Within ML-r²SCAN+U, Y2NiMnO6 (Cm) is found to have a shear modulus G of 83 GPa.
ordered Mg4.5Zn1.5In5Bi (Ama2) was studied in ML-r²SCAN, where its shear modulus G equals 13.9 GPa.
Within ML-r²SCAN+U, FeSc2SbO7 (Imma) is found to have a shear modulus G of 104 GPa.
CuZnLi3F8 (Imm2) was studied in ML-r²SCAN, where its shear modulus G equals 28.0 GPa.